A fitted model's guesses for possibly hypothetical materials (not first-principles results):

formula; space group; theory; bulk modulus B_0 [GPa]
Ca2Fe9Sn8Pt6Au3; P4/mmm; ML-r²SCAN; 116
Ba3PuMg3Si6B6; Pm; ML-r²SCAN; 72